# Estimates from a network trained on simulations for real and hypothetical materials

sodium chromium vanadium sulfide (Na$_{3}$Cr$_{2}$VS$_{6}$) (C2/m) by ML-r2SCAN+U => electron density-of-states effective mass 4 m_e